A (110)-oriented surface of Co3Al2Ge (Cmmm) was studied in ML-r²SCAN, where its E_surf equals 2.07 J m⁻².

Ba(110)/BeO(11−20) was studied in ML-r²SCAN+rVV10 (remark: this method failed a lab check), where its work of separation W_sep equals 0.51 J m⁻².

ML PbI2/Pd(100) was studied in ML-r²SCAN+rVV10 with HSE06 band edges (remark: this method failed a lab check), where its E_c − E_F at the interface equals 1.00 eV.

Within ML-r²SCAN with HSE06 band edges, Pd on Zn's site in La3ZnAlO7 (P63) (remark: further charges may be stable) is found to have a (0/−) defect level above the top of the valence band of 3.69 eV.

Within ML-r²SCAN+rVV10, amorphous TaYOx (Ta:Y = 76:24) (remark: a learned potential made the glass) is found to have a mass density of 7.30 g/cm3.

Within ML-HSE06, the point defect B_P in GaAlP2 (P-4m2) (remark: further charges may be stable) is found to have a (0/−) defect level above the top of the valence band of 0.46 eV.

amorphous Ga–Si–As–Se (8 at.% Ga, 10 at.% Si, 37 at.% As and 45 at.% Se) was studied in ML-r²SCAN+D3 (remark: a learned potential made the glass), where its ΔE_form equals -0.17 eV/atom.

Pd3Pt3Cu2 (Pmmm) was studied in ML-r²SCAN, where its intraband plasma frequency equals 5.90 eV.

ZrTiInPdPt (R-3m) was studied in ML-r²SCAN, where its estimated energy gap equals 0.00 eV.

Within ML-r²SCAN, a-ZrO2 covered by crystalline TaTiN2 (remark: a learned potential made the glass) is found to have a W_sep (unrelaxed) of 2.33 J m⁻².

Within ML-r²SCAN, Pd4In (I4/m) is found to have a shear modulus of 45.2 GPa.

A (013)-oriented surface of In9B3W2O24 (Pnma) was studied in ML-r²SCAN, where its E_vac − E_VBM equals 6.74 eV.

amorphous Fe–Hf–P (78 at.% Fe, 3 at.% Hf and 19 at.% P) was studied in ML-r²SCAN (remark: a learned potential made the glass), where its per-atom formation energy equals -0.12 eV/atom.

a tetragonal TbPO4(100)/chalcopyrite-type ZnSnSb2(110) heterostructure was studied in ML-r²SCAN+rVV10 with HSE06 band edges (remark: 4f levels left out), where its E_v(TbPO4) - E_v(ZnSnSb2) equals -4.40 eV.

La3Se2S (P-3m1) was studied in ML-r²SCAN, where its estimated energy gap equals 0.00 eV.

A (101)-oriented surface of Sb2TeSe2 (Pnma) was studied in ML-r²SCAN+rVV10, where its E_surf equals 0.24 J m⁻².

double-layer Nb3WS8 was studied in ML-r²SCAN+rVV10 (remark: this method failed a lab check), where its ideal work of separation equals 0.377 J m⁻².

an amorphous SiO2–HfO2 dielectric stack incorporating a layer of Th–Zr–O with cation fractions of 50% Th and 50% Zr was studied in ML-r²SCAN (remark: a learned potential made the glass; this method failed a lab check; the HfO2 is largely crystalline), where its ΔVt equals -0.260 V.

The point defect S_K in KTl2LaS3 (P21/m) (growth conditions most conducive to defect formation) was studied in ML-r²SCAN+rVV10 with HSE06 band edges (remark: further charges may be stable), where its formation energy ΔE_f with the Fermi level at the center of the bandgap equals 1.10 eV.

Within ML-r²SCAN with HSE06's shift, amorphous Sr70Lu18Si12 oxide (remark: a learned potential made the glass; this method failed a lab check) is found to have an estimated Tauc gap energy E_T of 4.32 eV.

amorphous As–Te–Se (23 at.% As, 19 at.% Te and 58 at.% Se) was studied in ML-r²SCAN with HSE06's shift (remark: a learned potential made the glass; this method failed a lab check), where its estimated Tauc gap energy E_T equals 1.13 eV.

Within ML-r²SCAN, AuZn (Pm-3m) (remark: without LO-TO splitting) is found to have a highest phonon wavenumber at q = 0 (without LO–TO splitting) of 136 cm-1.

ScPt4Si3 (P4/mmm) was studied in ML-r²SCAN, where its ΔH_f equals -0.86 eV/atom.

Within ML-r²SCAN+rVV10 with HSE06 band edges, Pt3Sn(111)/Sr2TiO4(001) is found to have an E_c − E_F at the interface of 1.11 eV.